Output of a DFT surrogate for possibly hypothetical materials (not calculations)

| Crystal | Theory | Remark | Result |
|---|---|---|---|
| Cmc21 ZrGeTe4(010) on I-42d AgAlS2(110) | ML-r2SCAN+rVV10 with HSE06 band edges | - | band offset VBM(ZrGeTe4) − VBM(AgAlS2) 1.5 eV |
| Fd-3m Gd2Ti2O7(100) on P21/m TiS3(001) | ML-r2SCAN+rVV10 with HSE06 band edges | 4f levels left out | band offset VBM(Gd2Ti2O7) − VBM(TiS3) -1.1 eV |
| P-4m2 InGaP2(001) [zincblende (100)] on P63mc ZnO(11-20) | ML-r2SCAN+rVV10 with HSE06 band edges | - | band offset VBM(InGaP2) − VBM(ZnO) 1.5 eV |
| SnO2 (100)/SrMg2Bi2 (10-11) | ML-r2SCAN+rVV10 with HSE06 band edges | - | band offset VBM(SnO2) − VBM(SrMg2Bi2) -3.8 eV |
| P-3m1 HfS2(0001) on P-421m BaS3(001) | ML-r2SCAN+rVV10 with HSE06 band edges | - | band offset VBM(HfS2) − VBM(BaS3) -0.2 eV |
| P4/nmm BaZrN2(001) on I-4 Cu2ZnSnS4(001), fit 2 | ML-r2SCAN+rVV10 with HSE06 band edges | - | band offset VBM(BaZrN2) − VBM(Cu2ZnSnS4) 0.0 eV |
| AlGa3N4 (010) [wurtzite (11-20)]/V2Se9 (110) | ML-r2SCAN+rVV10 with HSE06 band edges | - | band offset VBM(AlGa3N4) − VBM(V2Se9) -1.0 eV |
| CaF2 (110)/La4Ti3O12 (10-14) | ML-r2SCAN+rVV10 with HSE06 band edges | - | band offset VBM(CaF2) − VBM(La4Ti3O12) -3.1 eV |
| Bi2Se3 (0001)/B6P (01-12) | ML-r2SCAN+rVV10 with HSE06 band edges | - | band offset VBM(Bi2Se3) − VBM(B6P) 1.2 eV |
| BaTe (100)/Ca2V2O7 (101) | ML-r2SCAN+rVV10 with HSE06 band edges | - | band offset VBM(BaTe) − VBM(Ca2V2O7) 3.3 eV |
| P21/m TiS3(001) on P2/c ZnWO4(010) | ML-r2SCAN+rVV10 with HSE06 band edges | - | band offset VBM(TiS3) − VBM(ZnWO4) 2.0 eV |
| I-42d CaGeN2(100) on P4mm BaTiO3(110) | ML-r2SCAN+rVV10 with HSE06 band edges | - | band offset VBM(CaGeN2) − VBM(BaTiO3) 1.8 eV |
| BeO (0001)A/Cu2ZnSnS4 (100) | ML-r2SCAN+rVV10 with HSE06 band edges | - | band offset VBM(BeO) − VBM(Cu2ZnSnS4) -3.7 eV |
| Ama2 Sr2SnS4(100) on F-43m SiGe(110), fit 2 | ML-r2SCAN+rVV10 with HSE06 band edges | - | band offset VBM(Sr2SnS4) − VBM(SiGe) -2.3 eV |
| rhombohedral GeTe (11-20)/AlSb (100) | ML-r2SCAN+rVV10 with HSE06 band edges | - | band offset VBM(GeTe) − VBM(AlSb) 0.4 eV |
| WS2 (0001)/MgTe (10-10) | ML-r2SCAN+rVV10 with HSE06 band edges | - | band offset VBM(WS2) − VBM(MgTe) 0.3 eV |
| P4mm PbTiO3(100) on R-3c Al2O3(0001) | ML-r2SCAN+rVV10 with HSE06 band edges | - | band offset VBM(PbTiO3) − VBM(Al2O3) 1.3 eV |
| Bi2O3 (11-1)/Si2N2O (100), fit 3 | ML-r2SCAN+rVV10 with HSE06 band edges | - | band offset VBM(Bi2O3) − VBM(Si2N2O) 1.4 eV |
| trigonal Si3N4 (10-10)/orthorhombic CsPbBr3 (010) | ML-r2SCAN+rVV10 with HSE06 band edges | - | band offset VBM(Si3N4) − VBM(CsPbBr3) -1.6 eV |
| Na3Sb (10-10)/AlP (110) | ML-r2SCAN+rVV10 with HSE06 band edges | - | band offset VBM(Na3Sb) − VBM(AlP) 1.4 eV |
| Pnma Mg2SiO4(101) on Cmcm InI(010) | ML-r2SCAN+rVV10 with HSE06 band edges | - | band offset VBM(Mg2SiO4) − VBM(InI) -2.8 eV |
| Si3Ge (112) [diamond structure (110)]/RuAl2 (111) | ML-r2SCAN+rVV10 with HSE06 band edges | - | band offset VBM(Si3Ge) − VBM(RuAl2) -0.6 eV |
| TlI (111)/GaSe (0001) (P6_3/mmc) | ML-r2SCAN+rVV10 with HSE06 band edges | - | band offset VBM(TlI) − VBM(GaSe) 0.0 eV |
| NaCl (100)/IrF3 (10-14), fit 2 | ML-r2SCAN+rVV10 with HSE06 band edges | - | band offset VBM(NaCl) − VBM(IrF3) -2.2 eV |
| I41/a CaZnF4(001) on P63mc CuI(11-20) | ML-r2SCAN+rVV10 with HSE06 band edges | - | band offset VBM(CaZnF4) − VBM(CuI) -5.1 eV |
| Bi2Te2S (0001)/PbS (100) | ML-r2SCAN+rVV10 with HSE06 band edges | - | band offset VBM(Bi2Te2S) − VBM(PbS) -0.9 eV |
| SrO (100)/Li3As (0001), fit 2 | ML-r2SCAN+rVV10 with HSE06 band edges | - | band offset VBM(SrO) − VBM(Li3As) -2.5 eV |
| LiCl (100)/CdAs2 (100), fit 2 | ML-r2SCAN+rVV10 with HSE06 band edges | - | band offset VBM(LiCl) − VBM(CdAs2) -3.5 eV |
| LiBr (100)/ZnO (11-20) | ML-r2SCAN+rVV10 with HSE06 band edges | - | band offset VBM(LiBr) − VBM(ZnO) 0.0 eV |
| R-3m RbNdO2(10-14) on P42/nmc HfO2(100) | ML-r2SCAN+rVV10 with HSE06 band edges | 4f levels left out | band offset VBM(RbNdO2) − VBM(HfO2) 0.1 eV |
| CsBr (110)/BaSnO3 (110) | ML-r2SCAN+rVV10 with HSE06 band edges | - | band offset VBM(CsBr) − VBM(BaSnO3) 0.1 eV |
| NaTlO2 (10-14)/KZnF3 (110) | ML-r2SCAN+rVV10 with HSE06 band edges | - | band offset VBM(NaTlO2) − VBM(KZnF3) 2.0 eV |